Machine-learning estimates, not calculations

zinc-blende GaP, complex of Li replacing a Ga atom and substitutional Se on the P sublattice
functional: surrogate HSE06
remark: shallow levels aren't counted
ε(0/-1) above the valence band maximum: 0.22 eV

hexagonal La2O3, Cd on La's site next to Hf on La's site
functional: ML-HSE06
remark: shallow levels aren't counted
(+1/0) level measured from the valence band maximum: 0.7 eV

zinc-blende CdTe, Al_Cd-Cl_Te complex
functional: surrogate HSE06
remark: shallow levels aren't counted
thermodynamic charge transition level (+2/0) from the valence band: 1.37 eV

monoclinic HfO2, Mn on Hf's site next to Sn on Hf's site
functional: surrogate HSE06
remark: shallow levels aren't counted
transition level above valence band (-4/-5): 5.54 eV

4H-SiC [P63mc], substitutional Al on the C site and Mg occupying one Si site side by side
functional: ML-estimated HSE06
remark: shallow levels aren't counted
location of ε(+3/+2) above the valence band edge: 0.09 eV